Machine-learning estimates for possibly hypothetical materials.

## amorphous In7S93
ML-r²SCAN+rVV10 results
remark: a learned potential made the glass
Young's modulus: 12.3 GPa

## CuSe$_{2}$ (101) (Pnnm) on top of BaMoO$_{3}$ (110) (Pm$\bar{3}$m)
ML-r²SCAN+rVV10 results
remark: this method failed a lab check
work of separation: 1.25 J m⁻²

## a-ZrO$_{2}$-La$_{2}$O$_{3}$-HfO$_{2}$ (molar ratio 78:9.9:12.1)
ML-r²SCAN with HSE06's shift results
remark: a learned potential made the glass; this method failed a lab check
estimated Tauc gap: 5.18 eV

## Cu$_{2}$MgTiS$_{4}$ (#111), S vacancy (V$_{S}$), optimal growth conditions for forming the defect
ML-r²SCAN+rVV10 with HSE06 band edges results
remark: further charges may be stable
formation energy with the Fermi level at midgap: 3.35 eV

## a-Si$_{0.75}$Mg$_{0.25}$O$_{0.72}$N$_{0.69}$
ML-r²SCAN+rVV10 results
remark: a learned potential made the glass
Young's modulus: 155 GPa

## amorphous Al45Nb33Hf22 oxide
ML-r²SCAN+rVV10 results
remark: a learned potential made the glass
mass density: 5.25 g/cm3

## KTa0.5Nb0.5O3/PbTiO3 on SrTiO3(001)
an ML model of a dielectric-dependent hybrid + SOC results
remark: this method failed a lab check
conduction band offset (PbTiO$_{3}$ relative to KTa$_{0.5}$Nb$_{0.5}$O$_{3}$): 0.25 eV

## Na$_{6}$Li$_{16}$CaP$_{8}$ (#225), (321) facet
ML-RPBE results
OOH adsorption energy (RPBE): 2.57 eV

## HfInN$_{2}$ (#225)
ML-r²SCAN results
estimated band gap E$_{g}$: 0.00 eV

## amorphous Sb11Ge9Te77S3
ML-HSE results
remark: a learned potential made the glass
estimated bandgap without tail states: 1.19 eV

## MoGe (#198), (210) facet, from the bulk band edges
ML-HSE results
valence band maximum below the vacuum level: 4.84 eV

## ZnInGaTe$_{4}$ (#82)
ML-r²SCAN+rVV10 results
electron band mass: 0.33 m₀

## CaTb$_{3}$In$_{5}$Bi$_{2}$S$_{16}$ (#186)
ML-HSE results
remark: 4f levels left out
estimated band gap E$_{g}$: 2.00 eV

## BaTiO3/Ca0.5Pb0.5Sn0.75Ge0.25O3 on SrTi0.25Ge0.75O3(001)
an ML model of a dielectric-dependent hybrid + SOC results
remark: this method failed a lab check
valence band offset (BaTiO$_{3}$ relative to Ca$_{0.5}$Pb$_{0.5}$Sn$_{0.75}$Ge$_{0.25}$O$_{3}$): -0.63 eV

## Zn$_{2}$VO(AsO$_{4}$)$_{2}$ (#108), (100) facet, from the bulk band edges
ML-HSE results
valence band maximum below the vacuum level: 8.37 eV

## Na$_{4}$ZrNp$_{3}$TeS$_{8}$ (#166)
ML-r²SCAN+rVV10 results
estimated band gap E$_{g}$: 0.00 eV